Neural-network predictions for known or invented materials

ML-HSE06 run on ZrTa₄RuO₁₆ in F222 finished: estimated bandgap energy = 1.67 eV
ML-HSE06 run on Cs₄ON₁₀ in C2 finished: estimated bandgap energy = 3.38 eV
ML-HSE06 run on K₂TaO₂F₃ in Pnma finished: estimated bandgap energy = 5.68 eV
ML-HSE06+D3 run on GdAlS₃ in Pnnm finished: estimated bandgap energy = 2.69 eV
ML-HSE06 run on C16H22CuN4O10 in P-1 finished: estimated bandgap energy = 3.81 eV
ML-HSEsol run on Ni₁₆Sn₇MoO₃₂ in C2/m finished: estimated bandgap energy = 1.55 eV
ML-HSE06 run on NaSi₆P₄ in Cc finished: estimated bandgap energy = 1.27 eV
ML-HSE06 run on KSrNiAtO₆ in P312 finished: estimated bandgap energy = 2.17 eV
ML-HSE06 run on MgTcBr₆ in P-31m finished: estimated bandgap energy = 2.52 eV
ML-HSE06 run on Sr₄OSe₃ in Pmmn finished: estimated bandgap energy = 3.12 eV
ML-GW (G0W0@r²SCAN) run on manganese disulfide in Pa-3 finished: estimated bandgap energy = 2.05 eV
ML-HSE06 run on InCaI3 in P3112 finished: estimated bandgap energy = 3.39 eV
ML-HSE06 with spin-orbit coupling run on KLaSiTe₄ in P2₁ finished: estimated bandgap energy = 1.65 eV
ML-HSE06 run on Cu₈Ga₇WO₁₆ in P1 finished: estimated bandgap energy = 0.39 eV
ML-HSE06 run on Ac₃AuO₆ in P2/m finished: estimated bandgap energy = 3.22 eV
an ML model of an optimally tuned hybrid with spin-orbit coupling run on Sb₃Sc₂Al₃O₁₂ in I-42m finished: estimated bandgap energy = 4.23 eV
ML-GW (G0W0@r²SCAN) run on CaBe₈WN₈ in P2₁ finished: estimated bandgap energy = 4.21 eV
ML-HSE06 run on SrGaF5 in P21/c finished: estimated bandgap energy = 8.35 eV
ML-HSE06+D3 run on ordered Mg₀.₅Cd₀.₅AlAsSe in P4₂/nmc finished: estimated bandgap energy = 2.27 eV
ML-HSE06 run on Cr₃Ni₄Ir in C2/m finished: estimated bandgap energy = 0.00 eV
ML-HSE06 run on La₅O₄(TeO₃)₂Br₃ in C2/m finished: estimated bandgap energy = 4.69 eV
ML-DD-RSH-CAM with spin-orbit coupling run on RbPrGeSe3S in P-1 (remark: 4f levels left out) finished: estimated bandgap energy = 3.23 eV
ML-HSE06 run on Ta₂Rh₂GaSb in I-42d finished: estimated bandgap energy = 1.23 eV
ML-HSE06 run on Ca₅Tb₃Mn₃Ti₅O₂₄ in P1 (remark: 4f levels left out) finished: estimated bandgap energy = 2.11 eV
ML-HSE06 run on Na₂Ti₅O₁₀ in P2/m finished: estimated bandgap energy = 0.83 eV
ML-HSE06 run on Gd₉VCrGaO₁₇ in P-1 finished: estimated bandgap energy = 2.42 eV
ML-HSE06 run on HfGeSe₃ in Pnma finished: estimated bandgap energy = 1.32 eV
ML-HSE06 run on K₂Ag₂PuTe₄ in C2/m finished: estimated bandgap energy = 0.06 eV
ML-HSE06 run on AgInTeSe₄ in Imma finished: estimated bandgap energy = 0.63 eV
ML-evGW0 run on Cd2Si2AsSb3 in C2 finished: estimated bandgap energy = 0.88 eV
ML-HSE06 run on Al₂Zn₃Ga₄S₄O₈ in P6₃ finished: estimated bandgap energy = 3.62 eV
ML-HSE06 run on Sr₄Pb₄Mn₇FeO₂₄ in Cm finished: estimated bandgap energy = 0.19 eV